Machine-learning estimates, not calculations

estimated HSE06 predicts that the Ga_Si-O_C pair in beta-SiC has a pair binding energy at total charge +1 of 1.81 eV. ML-HSE06 gives Be on Hf's site next to In on Hf's site in monoclinic HfO2 (remark: shallow levels aren't counted) a 0/-1 transition level relative to the CBM (downward) of 4.69 eV. ML-predicted r2SCAN predicts that the +1 state of the I interstitial in GaN (wurtzite) has a long-range migration barrier of 1.2 eV.